ML estimates.

* monolayer PdS2 on Zn(10-10): ML-r2SCAN+rVV10 rigid work of separation 0.44 J/m2
* 1L GaTe/Nb(110) interface: ML-r2SCAN+rVV10 rigid work of separation 1.38 J/m2
* monolayer MoSSe (S side down) on Ru(11-20): ML-r2SCAN+rVV10 rigid work of separation 2.34 J/m2
* monolayer phosphorene on NiTe2: ML-r2SCAN+rVV10 rigid work of separation 0.34 J/m2
* 1L BiOCl/Sn(100) interface: ML-r2SCAN+rVV10 rigid work of separation 0.27 J/m2
* 1L SnSe2/PtTe2 interface: ML-r2SCAN+rVV10 rigid work of separation 0.31 J/m2
* 1L MoSe2/Mo(100) interface: ML-r2SCAN+rVV10 rigid work of separation 2.01 J/m2
* 1L InSe/ZrTe2 interface: ML-r2SCAN+rVV10 rigid work of separation 0.26 J/m2